Machine-learning estimates, not calculations

Hf-vacancy-assisted migration of Hf-site Lu in polar orthorhombic HfO₂ [Pca2₁, No. 29] (5- charge state) was studied in surrogate HSE06, where its migration barrier equals 2.79 eV.
Within ML-r2SCAN, Si-vacancy-assisted migration of Si-site Re in 4H-SiC [P6₃mc, No. 186] (1- charge state) is found to have a migration barrier of 4.08 eV.
Within ML-estimated r2SCAN, Mo hopping between interstitial positions in fluorite-type CaF₂ [Fm3̄m, No. 225] (2+ charge state) is found to have a migration barrier of 2.03 eV.
Ga-vacancy-assisted migration of Ga-site B in zincblende GaP [F4̄3m, No. 216] (3- charge state) was studied in ML-predicted r2SCAN, where its migration barrier equals 2.37 eV.
Be-vacancy-assisted migration of Be-site Nb in wurtzite BeO [P6₃mc, No. 186] (1+ charge state) was studied in surrogate HSE06, where its migration barrier equals 2.57 eV.
Within ML-estimated r2SCAN, Zn-vacancy-assisted migration of Zn-site Mg in zincblende ZnTe [F4̄3m, No. 216] (2- charge state) is found to have a migration barrier of 1.3 eV.
Within ML-predicted HSE06, P hopping between interstitial positions in bixbyite Y₂O₃ [Ia3̄, No. 206] (5+ charge state) is found to have a migration barrier of 2.76 eV.
C hopping between interstitial positions in zincblende GaSb [F4̄3m, No. 216] (2+ charge state) was studied in estimated r2SCAN, where its migration barrier equals 0.73 eV.